formula	symmetry	system	theory	remark	(0/−1) thermodynamic transition level above the valence band edge [eV]
zinc difluoride (ZnF2)	P4_2/mnm	Li_Zn center	ML-HSE06	further charges may be stable	0.49